Surrogate-model predictions

1. monoclinic HfO2 (P21/c), Al atom occupying a Hf site paired with Be on the Hf site: surrogate HSE06 binding energy (positive if they attract) (Fermi level at the host's own trapped hole's level) 0.89 eV